Estimates, from a fitted model

# ML-estimated energy gap [eV]; ML-estimated formation enthalpy [eV/at.]; ML-estimated Debye θ [K]; ML-estimated bulk modulus K [GPa]
ZnPbSeF: 1.5 -1.3 183 54
CsRbBi8Se13: 0.52 -0.47 151 30
Cs2AgBi0.2Sb0.8Br6: 2.1 -1.2 139 23
In0.8Ga0.16As0.2P0.84: 1.4 -0.37 301 68
LaHSO5: 7.1 -2.4 398 75
Ca5Dy8Mn4O21 (calcium dysprosium manganese oxide): 3.2 -3.3 416 140
Zn2As3Cl: 1.5 -0.45 253 46
Tl2CdSnO4 (thallium cadmium tin oxide): 2.4 -1.2 202 52
Sn2GdS1.74Te0.26Br3: 1.9 -1.2 175 30
Cs2AgBiBr2.06O3.94: 2.7 -1.2 148 23
In2FeS3.2Se0.8: 1.3 -0.69 234 45
Cu3AsO4F3: 3.0 -1.5 372 73
Rh2Si0.3Ge2.7Se3: 0.77 -0.55 329 120
Y0.25Gd0.75NbO4 (yttrium gadolinium niobium oxide): 4.8 -3.4 423 160
HgCs2Ge3Se8: 2.2 -0.64 145 18
Ga1.19Sb0.81Te0.3: 0.75 -0.27 258 55
Ga2Sr6GeSe11: 2.3 -1.6 225 41
Cd3As2H4O10: 4.1 -1.4 313 61
Ca0.5Sr0.5Cl2 (calcium strontium chloride): 7.2 -2.8 249 33
RbRhSe2O6: 2.7 -1.2 263 35
Bi3BSO9: 3.3 -1.6 284 62
Na2DyAu3Te4 (sodium dysprosium gold telluride): 0.76 -0.73 144 39
Cs0.85Rb0.15Cl (cesium rubidium chloride): 7.9 -2.3 165 18
CoZr0.05P0.95S: 0.44 -0.65 604 150